Surrogate-model predictions

| formula | space group | theory | effective mass of electrons in the (001) plane [mₑ] |
|---|---|---|---|
| Ga4Ge2SeS4 | P3m1 | ML-DFT-r2SCAN | 0.281 |
| NiCa2TeO6 | R-3m, #166 | ML-r²SCAN+U | 0.55 |
| ZnNiBa2O4 | P4/mmm, #123 | ML-DFT-r2SCAN | 0.71 |
| K2H4WO6 | P-3m1, #164 | ML-DFT-r2SCAN | 2.01 |
| NpAc3Na4GeS10 | R-3m, #166 | ML-DFT-r2SCAN | 5.7 |
| InHgKF6 | P312, #149 | ML-DFT-r2SCAN | 0.71 |
| Tl3As2Br6Cl3 | P-3m1, #164 | ML-r²SCAN+rVV10 | 0.35 |
| PaScZn2O6 | R3, #146 | ML-DFT-r2SCAN | 11.7 |
| K2TiBr6O18 | R-3, #148 | ML-DFT-r2SCAN | 7.9 |
| Ag3MgCs2I2F11 | R-3m, #166 | ML-DFT-r2SCAN | 1.14 |
| CuOCN | P63mc, #186 | ML-DFT-r2SCAN | 1.59 |
| Ra2ZnF6 | I4/mmm | ML-DFT-r2SCAN | 0.48 |
| KMgMoF6 | P-31c | ML-r²SCAN+U+rVV10 | 0.71 |
| CrSiAsO6 | P42nm, #102 | ML-r²SCAN+U | 1.13 |
| Al2ZnSiN4 | I-42m, #121 | ML-DFT-r2SCAN | 0.37 |
| Al2Sr3O5Te | P4/mmm, #123 | ML-DFT-r2SCAN | 0.42 |